ML estimates for real and hypothetical materials (not simulated directly):

According to ML-r2SCAN, O6PdPt2Zn (Cmmm) has a mean electron effective mass of 2.35 electron masses.
At the ML-r2SCAN+rVV10 level, CdI6Rb2Sr (I4/m) shows a formation energy of -1.47 eV per atom.
At the ML-r2SCAN+U level, CaNi2O8P2 (R-3) shows an estimated band gap of 4.23 eV.
According to ML-r2SCAN+rVV10, zinc titanium zirconium oxynitride glass (Zn0.51Ti0.31Zr0.18O0.841N0.433) (remark: a learned potential made the glass) has a density of 5.10 g/cm³.
According to ML-r2SCAN, Mg2NiSc2 (I4/mmm) has a plasma frequency of 4.42 eV.
At the ML model of a dielectric-dependent hybrid+SOC level, the interface of β-Al0.25In0.25Ga1.5O3 with β-Ga1.5Al0.5O3 on β-Al0.25Ga1.75O3(010) (remark: this method failed a lab check) shows an electron barrier from the first layer into the second of 0.51 eV.
At the ML-HSE06+SOC level, the interface of Ga0.75In0.25As with In0.25Ga0.75As0.3125P0.6875 on AlP(001) (remark: this method failed a lab check) shows an electron barrier from the first layer into the second of 0.31 eV.
At the ML-r2SCAN level, HPRbS3 (C2/m) shows a bulk modulus of 13.4 GPa.